Approximate values from a learned model for materials that may not exist (not simulated directly).

| compound | space group | functional | bare plasma frequency ω_pl [eV] |
|---|---|---|---|
| As2CrNi | Pmc2_1, No. 26 | ML-DFT (r2SCAN) | 2.31 |
| Mg6Ga2N | P4/mmm | ML-DFT (r2SCAN) | 5.02 |
| Cu2HfMg9 | P4/mmm, No. 123 | ML-DFT (r2SCAN) | 4.30 |
| Ca2Au3Al4Sb | P-4m2 | ML-DFT (r2SCAN) | 4.66 |
| Hf4SbIr26Pt2 | Pmma | ML-DFT (r2SCAN) | 4.03 |
| Pd3ScZn2 | P6/mmm, No. 191 | ML-DFT (r2SCAN) | 5.22 |
| La3PdSi2Sn3 | P-62m, No. 189 | ML-DFT (r2SCAN) | 3.24 |
| Ce3Pd5Si | Imma, No. 74 | ML-DFT (r2SCAN) | 1.89 |